Surrogate-model predictions

trigonal Ta2C(01-11) grown on hexagonal AlB2(0001); ML-predicted r²SCAN+rVV10; work of separation 3.63 J/m2
D03 Fe3Si(111) grown on benitoite-type BaTiSi3O9(0001); ML-predicted r²SCAN+rVV10 (remark: this method failed a lab check: work of separation); work of separation 1.77 J/m2